These calculated values have been blurred a little, so none is exact

When the Mg_Hf-Sc_Hf pair in monoclinic HfO2 (P21/c) is calculated with approximate HSE06 (remark: the host may rearrange around Mg_Hf–Sc_Hf(+1); the host may rearrange around Mg_Hf(+1)), the fixed-charge binding energy (q = +1) is 0.84 eV.